1. R-3c LaAlO3(11-20) on I-42d CuInSe2(110): ML-r²SCAN+rVV10 with HSE06 band edges VBM of LaAlO3 relative to CuInSe2 -2.89 eV
2. orthorhombic Sr2PdO3(001)/rhombohedral NaHoS2(0001) heterojunction, lattice match 2: ML-r²SCAN+rVV10 with HSE06 band edges (remark: 4f levels left out) VBM of Sr2PdO3 relative to NaHoS2 0.33 eV
3. orthorhombic ScAlN2(010) [wurtzite (10-10)]/orthorhombic Cu2CdGeS4(010) heterojunction: ML-r²SCAN+rVV10 with HSE06 band edges VBM of ScAlN2 relative to Cu2CdGeS4 -0.49 eV
4. orthorhombic Na2PtO2(001)/cubic RbBr(100) heterojunction: ML-r²SCAN+rVV10 with HSE06 band edges VBM of Na2PtO2 relative to RbBr 2.92 eV
5. P63mc CdSe(10-10) on R-3m RbTmS2(0001), fit 2: ML-r²SCAN+rVV10 with HSE06 band edges (remark: 4f levels left out) VBM of CdSe relative to RbTmS2 -1.67 eV
6. cubic Na2S(111)/orthorhombic GeSe(001) heterojunction: ML-r²SCAN+rVV10 with HSE06 band edges VBM of Na2S relative to GeSe -1.14 eV
7. Fm-3m KBr(110) on Fm-3m K2Pt(110), fit 2: ML-r²SCAN+rVV10 with HSE06 band edges VBM of KBr relative to K2Pt -3.08 eV
8. orthorhombic ZnGeN2(100)/cubic BeSe(110) heterojunction: ML-r²SCAN+rVV10 with HSE06 band edges VBM of ZnGeN2 relative to BeSe -0.82 eV
9. F-43m TmNiSb(110) on I-42d CuGaSe2(110), fit 2: ML-r²SCAN+rVV10 with HSE06 band edges (remark: 4f levels left out) VBM of TmNiSb relative to CuGaSe2 0.64 eV
10. orthorhombic AlTaO4(010)/tetragonal Ba2SnO4(001) heterojunction: ML-r²SCAN+rVV10 with HSE06 band edges VBM of AlTaO4 relative to Ba2SnO4 -0.07 eV
11. rhombohedral KLuS2(0001)/hexagonal MoSe2(0001) heterojunction, lattice match 2: ML-r²SCAN+rVV10 with HSE06 band edges VBM of KLuS2 relative to MoSe2 0.86 eV
12. Fd-3m MgIn2S4(100) on Pnma MoO3(100): ML-r²SCAN+rVV10 with HSE06 band edges VBM of MgIn2S4 relative to MoO3 1.97 eV
13. orthorhombic SiS2(100)/hexagonal ScN(11-20) heterojunction: ML-r²SCAN+rVV10 with HSE06 band edges VBM of SiS2 relative to ScN -2.50 eV
14. orthorhombic Rb2PtS2(001)/hexagonal ZnS(10-10) [4H polytype] heterojunction: ML-r²SCAN+rVV10 with HSE06 band edges VBM of Rb2PtS2 relative to ZnS 3.12 eV
15. P63mc CdS(11-20) on P63/mmc MoS2(0001): ML-r²SCAN+rVV10 with HSE06 band edges VBM of CdS relative to MoS2 -0.79 eV
16. rhombohedral CuAlO2(01-12)/tetragonal InGaSb2(100) [zincblende (110)] heterojunction, lattice match 2: ML-r²SCAN+rVV10 with HSE06 band edges VBM of CuAlO2 relative to InGaSb2 -1.57 eV
17. P4mm PbTiO3(100) on F-43m YNiSb(110): ML-r²SCAN+rVV10 with HSE06 band edges VBM of PbTiO3 relative to YNiSb -2.56 eV
18. orthorhombic GeSe(100)/rhombohedral RbErO2(10-14) heterojunction: ML-r²SCAN+rVV10 with HSE06 band edges (remark: 4f levels left out) VBM of GeSe relative to RbErO2 1.79 eV
19. orthorhombic CsO(010)/cubic NaCl(100) heterojunction: ML-r²SCAN+rVV10 with HSE06 band edges VBM of CsO relative to NaCl 3.63 eV
20. β-Li3Sb(110)/chalcopyrite CuBS2(110) heterojunction: ML-r²SCAN+rVV10 with HSE06 band edges VBM of Li3Sb relative to CuBS2 1.38 eV
21. tetragonal KrF2(112)/tetragonal CuGaS2(101) heterojunction: ML-r²SCAN+rVV10 with HSE06 band edges VBM of KrF2 relative to CuGaS2 -2.35 eV
22. orthorhombic Pb3O4(100)/apatite Ca5P3O12F(11-20) heterojunction: ML-r²SCAN+rVV10 with HSE06 band edges VBM of Pb3O4 relative to Ca5P3O12F 1.31 eV
23. F-43m LiZnN(110) on F-43m BAs(110): ML-r²SCAN+rVV10 with HSE06 band edges VBM of LiZnN relative to BAs -0.94 eV
24. tetragonal SnO2(101)/cubic ZrO2(110) heterojunction: ML-r²SCAN+rVV10 with HSE06 band edges VBM of SnO2 relative to ZrO2 -0.14 eV
25. quartz-type AlAsO4(01-12)/orthorhombic YCuS2(100) heterojunction: ML-r²SCAN+rVV10 with HSE06 band edges VBM of AlAsO4 relative to YCuS2 -3.47 eV
26. rhombohedral RbSmSe2(0001)/cuprite Cu2O(110) heterojunction: ML-r²SCAN+rVV10 with HSE06 band edges (remark: 4f levels left out) VBM of RbSmSe2 relative to Cu2O 0.30 eV
27. cubic SrCl2(111)/cubic GaAs(110) heterojunction: ML-r²SCAN+rVV10 with HSE06 band edges VBM of SrCl2 relative to GaAs -3.42 eV
28. rhombohedral CuAlO2(01-12)/loellingite FeAs2(010) heterojunction: ML-r²SCAN+rVV10 with HSE06 band edges VBM of CuAlO2 relative to FeAs2 -0.41 eV
29. orthorhombic SrSnO3(010)/orthorhombic Rb2PtS2(001) heterojunction: ML-r²SCAN+rVV10 with HSE06 band edges VBM of SrSnO3 relative to Rb2PtS2 -1.92 eV
30. Fm-3m K2SnCl6(110) on Pm-3m CsPbCl3(110): ML-r²SCAN+rVV10 with HSE06 band edges VBM of K2SnCl6 relative to CsPbCl3 -3.10 eV
31. cubic InP(110)/monoclinic Y2SiO5(20-1) heterojunction: ML-r²SCAN+rVV10 with HSE06 band edges VBM of InP relative to Y2SiO5 2.74 eV
32. C2/c V2Se9(110) on R3m GeTe(11-20): ML-r²SCAN+rVV10 with HSE06 band edges VBM of V2Se9 relative to GeTe -0.90 eV